ML estimates for materials that may not exist (not simulated directly)

With ML-r²SCAN, we obtain for zirconium sulfocarbide (Zr2CS) [P6_3/mmc, no. 194] a ρ(300 K) of 16 micro-ohm cm.

With ML-r²SCAN, we obtain for Mg3Cu [Pm-3m] a ρ(300 K) of 5 micro-ohm cm.

With ML-r²SCAN, we obtain for MgNi3La2 [Cccm] a ρ(300 K) of 60 micro-ohm cm.

With ML-r²SCAN, we obtain for Re6Ge5 [Ibam, no. 72] a ρ(300 K) of 203 micro-ohm cm.

Calculations on Ba2VGa11Ir2 [P6322] with ML-r²SCAN yield a ρ(300 K) of 72 micro-ohm cm.

With ML-r²SCAN, we obtain for YPdTi [P-62m] a ρ(300 K) of 130 micro-ohm cm.

With ML-r²SCAN, we obtain for Ag3Ga [Imm2, no. 44] a ρ(300 K) of 7 micro-ohm cm.

With ML-PBEsol+SOC, we obtain for YAuTi2 [P4/nmm, no. 129] a ρ(300 K) of 70 micro-ohm cm.

Calculations on Ni3Al2Te2 [R-3m, no. 166] with ML-r²SCAN yield a ρ(300 K) of 27 micro-ohm cm.

Calculations on La2Fe2C3 [C2/m, no. 12] with ML-r²SCAN yield a ρ(300 K) of 111 micro-ohm cm.

With ML-r²SCAN, we obtain for FeCo2 [P4/mmm, no. 123] a ρ(300 K) of 3.3 micro-ohm cm.

With ML-r²SCAN, we obtain for LiRuIn2 [Fm-3m] a ρ(300 K) of 11 micro-ohm cm.